{"compound": "TiAl2 on ZnO(10-10)", "method": "ML-r2SCAN with HSE06 band edges", "remark": "this method failed a lab check", "electron barrier [eV]": -0.30}